Estimates, from a fitted model

# ML-estimated c lattice parameter [Å]; ML-estimated characteristic Debye temperature [kelvin]; ML-estimated CTE [10⁻⁶/K]
TiAs2Rh2 (space group I4/mmm), 7.71 324 12.3
sodium calcium fluoride (NaCaF6) (space group R-3), 13.15 263 29.9
GeMoP3S11 (space group R-3c), 18.28 236 15.2
strontium iron silicide (SrFe2Si2) (space group I4/mmm), 11.46 382 13.6
MgCeF6 (space group R-3), 10.45 338 11.5
GdPdPb intermetallic (space group P-6m2), 4.611 198 14.4
TmAs2Ni10 (space group P4/nmm), 5.72 364 12.4
thallium cadmium copper oxide (Tl2Cd2CuO6) (space group I4/mmm), 16.34 266 9.7
cerium molybdenum silicide (CeMo6Si6) (space group P6/mmm), 6.20 510 7.9
sodium rhodium phosphide (NaRhP) (space group P63/mmc), 8.18 298 20.1
Ga3P5Al (space group P63/mcm), 11.14 425 6.6
strontium tantalum sulfide (SrTa4S11) (space group P6322), 12.10 227 10.6
yttrium tantalum sulfide (YTaS4) (space group I41/acd), 12.67 272 9.7
Pt0.29Ru0.71 intermetallic (space group P63/mmc), 7.17 447 7.1
Cu8Sn (space group I4/mmm), 5.06 314 17.3
Na9Fe3N8O29 (space group P-3c1), 14.94 359 27.0
cadmium phosphide (CdP) (space group P63mc), 8.07 251 10.9
LaGd intermetallic (space group P63/mmc), 11.99 155 9.5
KRhO2 (space group R-3m), 18.26 444 11.1
neodymium iron mercury sulfide (NdFe2HgS5) (space group P4/mmm), 10.80 252 13.9
SmCd2Cu4 intermetallic (space group I4/mmm), 7.27 266 17.2
InP3O2 (space group P-4m2), 7.94 309 9.3
YbRh1.7Fe0.3Si2 (space group I4/mmm), 10.00 329 10.5
Hf(Mo3S4)2 (space group R-3), 11.84 322 10.9
CaKSiO3F (space group P-6m2), 5.26 478 12.7
gold nickel telluride (Au0.5Ni0.5Te2) (space group P-3m1), 6.68 190 13.9
calcium iron oxide (Ca3FeO4) (space group P63mc), 5.98 515 12.1
rubidium europium selenide (RbEuSe2) (space group P63/mmc), 18.15 179 19.9
molybdenum tantalum sulfide (Mo0.71Ta0.29S2) (space group P63/mmc), 15.63 285 9.0
Ca2GaCu3 intermetallic (space group R-3m), 12.54 290 19.4
SrAgHSe (space group P4/nmm), 10.05 236 18.7
cadmium gallium indium sulfide (CdGa1.7In0.3S4) (space group I-4), 10.89 271 7.7